Machine-learning estimates for real and hypothetical materials

monoclinic MgMn4Co7O16 in C2/c, No. 15 / ML-r2SCAN+U / Debye temperature (Θ_D): 566 K
tetragonal Fr2HgF4 in P4/mmm, No. 123 / ML-r2SCAN+SOC / spin-splitting coefficient α_VB: 0.0000 eV Å
tetragonal Sc4Co5In in P4/mmm, No. 123 / ML-DFT (r2SCAN) / reflectivity (633 nm): 48.7 %
Th3SiAg10P3Se19 in P63 / ML-DFT (r2SCAN) / cohesive energy per atom: 3.65 eV atom⁻¹
cubic LaFe6O8 in Fm-3m, No. 225 / ML-DFT (r2SCAN) / Im ε_inter at ħω = 5 eV: 3.01
rhombohedral Sr3Au7In2 in R-3m, No. 166 / ML-DFT (r2SCAN) / Poisson coefficient: 0.376
tetragonal Mg4CoZn in I4/mcm, No. 140 / ML-DFT (r2SCAN) / C44: 25.9 GPa
hexagonal Mg3AuRu2Zn3 in P-62m, No. 189 / ML-DFT (r2SCAN) / Im ε_inter at ħω = 5 eV: 6.36